Estimated by a model fitted to DFT

Pnma CoB(001) on Pmn21 Cu3PSe4(110) by ML-estimated r2SCAN+rVV10 (remark: this method failed a lab check: work of separation) -> work of separation 2.14 J/m²
tetragonal Mo3B2 (201) on orthorhombic LaLuO3 (001) by ML-estimated r2SCAN+rVV10 (remark: this method failed a lab check: work of separation) -> work of separation 2.19 J/m²
hexagonal Ho (10-10) on monoclinic HfZrO4 (001) [ferroelectric hafnia (100)] by ML-estimated r2SCAN+rVV10 (remark: this method failed a lab check: work of separation) -> work of separation 2.45 J/m²
P42/mnm IrO2(101) on P212121 BaGeO3(001) by ML-estimated r2SCAN+rVV10 (remark: this method failed a lab check: work of separation) -> work of separation 1.32 J/m²